the ZrGa2/Ge(100) interface was studied in ML-r2SCAN meta-GGA, where its interface energy equals 0.77 J/m².